ML estimates for real and hypothetical materials

We ran ML-r²SCAN on BePb2Si2O7 in C2/c, #15 and found that its strongest infrared line's intensity is 1473 km/mol.
When BaZnSiO3F2 in P63/mmc, #194 is calculated with ML-r²SCAN+U and HSE06, the strongest infrared line's intensity is 1618 km/mol.